{"compound": "FrMgBr3", "space_group": "P63/mmc", "system": "(21-30) surface", "method": "ML-r²SCAN+rVV10", "surface energy [J/m2]": 0.2}
{"compound": "CoZn3", "space_group": "I4/mmm", "system": "(103) surface", "method": "ML-LDA", "surface energy [J/m2]": 1.7}
{"compound": "monoclinic Ti4CON2", "space_group": "P2/m, monoclinic", "system": "(10-1) surface", "method": "ML-r²SCAN", "surface energy [J/m2]": 1.5}
{"compound": "rhombohedral Hf3CO", "space_group": "R3m, rhombohedral", "system": "(10-14) surface", "method": "ML-r²SCAN", "surface energy [J/m2]": 2.0}
{"compound": "orthorhombic CrCo5Sb5Mo", "space_group": "Fmmm, orthorhombic", "system": "(010) surface", "method": "ML-r²SCAN", "surface energy [J/m2]": 0.9}
{"compound": "trigonal Ti2Nb2Cu2B2IrRh", "space_group": "P3m1, trigonal", "system": "(10-11) surface", "method": "ML-r²SCAN", "surface energy [J/m2]": 2.5}
{"compound": "monoclinic Li4Mo3O8", "space_group": "C2, monoclinic", "system": "(100) surface", "method": "ML-r²SCAN+U", "surface energy [J/m2]": 0.8}
{"compound": "BiAs3Se6", "space_group": "R3m", "system": "(0001) surface", "method": "ML-r²SCAN+rVV10", "surface energy [J/m2]": 0.2}